monoclinic CoCrS3 (P21/m) by ML-r2SCAN -> hole mass 1.4 m_e
monoclinic Al3NbO6 (C2/m) by ML-r2SCAN+rVV10 -> hole mass 3.0 m_e
HgZnBr4 (I-4) by ML-r2SCAN+rVV10 -> hole mass 1.9 m_e
K2NpPu2S6 (C2/m) by ML-r2SCAN+rVV10 -> hole mass 9 m_e
tetragonal Sn2GeO4 (P42/mbc) by ML-r2SCAN+rVV10 -> hole mass 1.2 m_e
tetragonal K2BaHfMg2P4 (I-42d) by ML-r2SCAN -> hole mass 1.2 m_e
Si4AsP4IrOs3 (P6322) by ML-r2SCAN -> hole mass 0.5 m_e
PdTe2O5 (C2/c) by ML-r2SCAN+rVV10 -> hole mass 3.0 m_e
cubic strontium phosphide (Sr3P2) (Ia-3) by ML-r2SCAN+rVV10 -> hole mass 6 m_e
monoclinic Na2AlTaO5 (Cc) by ML-r2SCAN -> hole mass 2.5 m_e
CsNa2PO4 (P-1) by ML-r2SCAN -> hole mass 12 m_e
monoclinic Re2IBr3O2 (C2) by ML-r2SCAN+rVV10 -> hole mass 1.9 m_e